These calculated values have been blurred a little, so none is exact.

For Si on Hf's site next to Zr on Hf's site in monoclinic HfO2 (P21/c), the complex binding energy for (Si_Hf-Zr_Hf)[0] from Si_Hf[0] + Zr_Hf[0] (energy released on pairing) at the approximate HSE06 level of theory is about 0.30 eV.
According to approximate LDA (VASP, on a learned potential's structure, mesh ang: 32), the mean segregation energy ΔE_seg per point defect for the Mo Σ3(112) grain boundary with S substituted at both the loose and tight sites equals -1.35 eV.
Approximate r²SCAN+rVV10 with HSE06 band edges puts the φ_Bn for P63/mmc Ru(0001) on P-6m2 InSe(0001) (remark: this method failed a lab check: a barrier's change between two metals on one substrate) at about 0.3 eV.
If you need the triple donor level (+2/+3) above E_v for a pair made of hafnium-site lanthanum and oxygen-site nitrogen in monoclinic HfO2 (P21/c) (remark: the host may rearrange around La_Hf–N_O(+3); La_Hf–N_O(+2) has rearranged away from the named sites; the host may rearrange around La_Hf–N_O(+2)), approximate PBE0 gives 1.86 eV.
With the approximate r²SCAN with HSE06 band edges functional, the φ_Bn for Nb5Si3/ZnO(0001) (remark: this method failed its lab check) works out to -0.55 eV.
The approximate r²SCAN+rVV10 with HSE06 band edges data give the conduction band offset ΔE_c (positive if lower in PtTeS) for monolayer Ca(OH)2 stacked on monolayer PtTeS (remark: unreliable, as it has next to no gap) as 4.34 eV.
If you need the lowest energy found at a separation of 3.38 Å relative to the nearest-neighbor pair (charge state 0) for a pair made of oxygen-site fluorine and oxygen-site nitrogen in zircon-type ZrSiO4, approximate r2SCAN gives 0.39 eV.
Going by approximate HSE06, the complex binding energy for neutral defects (energy released on pairing) for a pair made of gallium-site zinc and an interstitial hydrogen atom in beta-Ga2O3 (C2/m) should be about 3.88 eV.
